Estimates from a network trained on simulations for materials that may not exist (not calculations):

We ran ML-r²SCAN+rVV10 and r²SCAN on Sn2Cs2S5 (space group P4_2/nmc, #137) and found that its αe is 1.75.
We ran ML-r²SCAN+rVV10 and r²SCAN on BiBa3P (space group Pnma, #62) and found that its αe is 1.05.
We ran ML-r²SCAN+rVV10 and r²SCAN on SnK2Se3 (space group P-1, #2) and found that its αe is 1.93.
When Cr3WO12 (space group R-3c) is calculated with ML-r²SCAN, the αe is 3.32.